## CoYP glass (atomic ratio Co:Y:P = 60:18:22)
ML-r²SCAN results
remark: a learned potential made the glass
density: 6.80 g/cm³

## AlCuNiZr(10-10) surface [#186]
ML-r2SCAN+rVV10 results
work function: 4.18 eV

## ReFe2O6 [#136]
ML-r2SCAN+U results
formation energy: -1.68 eV/atom

## SrAl2S4 (strontium thioaluminate) [#70]
ML-HSE06 results
predicted band gap: 4.82 eV

## Pb(100) (Fm-3m)/Ca2SiO4(100) (Pnma) interface
ML-r2SCAN+rVV10 with HSE06 band edges results
remark: this method failed a lab check
electron barrier: 2.62 eV

## WNb2Ta5(100) surface [#55]
ML-r²SCAN results
surface energy: 2.74 J/m2

## Bi2CdO4 [P2/c]
ML-r2SCAN+U and HSE06 results
electronic permittivity: 4.79

## Pd3P2S8(0001) (P-3m1) with an As2Te3(100) (C2/m) overlayer
ML-r2SCAN+rVV10 with HSE06 band edges results
valence offset (film less substrate): 1.99 eV

## 1L-WSi2N4 in contact with VTe2
ML-r2SCAN+rVV10 results
unrelaxed work of separation: 0.29 J/m²

## HfN/α-Ga2O3(0001) interface
ML-r2SCAN with HSE06 band edges results
remark: this method failed a lab check
electron barrier: 0.09 eV

## AuOs3Cu9Y2Pr9 [#25]
ML-r²SCAN results
phonon-limited resistivity at 300 K: 95 μΩ cm

## HfO2 [Pnma], Cr on Hf's site
ML-HSE06 results
remark: further charges may be stable
transition level above valence band (0/-1): 1.30 eV

## Li4MoO5 [I4/m], Mg on Li's site, in the growth that favours it most
ML-r2SCAN with HSE06 band edges results
remark: further charges may be stable
formation energy with Fermi level in mid gap: -1.19 eV

## Ga2Cs3As3 [#11], substitutional Zn impurity at the As site
ML-HSE06 results
remark: further charges may be stable
transition level above valence band (0/-1): 0.75 eV

## amorphous Ta–Nb–La–O (19.6 at.% Ta, 6 at.% Nb, 4.2 at.% La and 70.2 at.% O)
ML-r2SCAN with HSE06's shift results
remark: a learned potential made the glass; this method failed a lab check
predicted Tauc gap: 4.50 eV

## Au4Ti4C3 [#164]
ML-r²SCAN results
formation energy: -0.68 eV/atom